Properties predicted by machine learning for possibly hypothetical materials:

When K3ErSi2O7 (P63/mcm) is calculated with ML-DFT-r2SCAN, the shear modulus is 45.6 GPa.
When Rb3Ra6MoBr3Cl4O7 (C2/m) is calculated with ML-r²SCAN+rVV10, the mean electron effective mass is 5.0 electron masses.
When a selenium-site vacancy (V_Se) in monoclinic Ga8Ag8Te12Se3O (C2, monoclinic) is calculated with ML-r²SCAN+rVV10 with HSE06 band edges (remark: further charges may be stable), the transition level above valence band (0/-1) is 0.77 eV.
We ran ML-DFT-r2SCAN on monoclinic BaRuCrO6 (P2, monoclinic) and found that its hole mass is 5.0 m_e.
When amorphous BPbAlSiOx (B:Pb:Al:Si = 69:17:8:6) is calculated with ML-r²SCAN+rVV10 (remark: a learned potential made the glass), the Young's modulus is 36.8 GPa.
We ran ML-r²SCAN+rVV10 on SrCa3Se4 (Pm-3m) and found that its formation energy is -2.33 eV per atom.
When a gallium-for-germanium substitution (Ga_Ge) in trigonal MgGe4O9 (P321, trigonal) is calculated with ML-r²SCAN with HSE06 band edges (remark: further charges may be stable), the transition level above valence band (0/-1) is 1.70 eV.
When amorphous SiBNaTiOx (Si:B:Na:Ti = 61:20:15:4) is calculated with ML-r²SCAN+rVV10 (remark: a learned potential made the glass), the formation energy is -2.83 eV/atom.
When amorphous ZrO2 with a crystalline TlV overlayer, with 7 interfacial O atoms per nm² is calculated with ML-DFT-r2SCAN (remark: a learned potential made the glass; this method failed a lab check), the effective work function is 4.36 eV.
We ran ML-DFT-r2SCAN on monoclinic Cr4Co4Cu3Ni3 (Cm, monoclinic) and found that its predicted band gap is 0.00 eV.
We ran ML-DFT-HSE06 on In4Ag2Au (C2/m) and found that its predicted band gap is 0.00 eV.
When the (10-12) surface of Ga2Th3N6 (P63/mcm) is calculated with ML-DFT-r2SCAN, the surface energy is 1.18 J/m².